{"compound": "non-crystalline Nb₀.₇₅Te₀.₂₅O₂.₃₇₅", "method": "ML-r²SCAN", "remark": "a learned potential made the glass", "static k value": 25.5}
{"compound": "trigonal Ag₂PtF₆", "space_group": "P321", "method": "ML-HSE06", "optical dielectric constant": 2.84}
{"compound": "monoclinic Ba₂P₃", "space_group": "P2₁/c", "method": "ML-r2SCAN+rVV10", "isotropic average of the lattice thermal conductivity tensor at room temperature without isotopic disorder (phonon Boltzmann equation, r2SCAN meta-GGA) [W m-1 K-1]": 1.28}
{"compound": "Sc2Rh5Sb", "space_group": "Pbam", "method": "ML-r²SCAN", "incompressibility [GPa]": 189}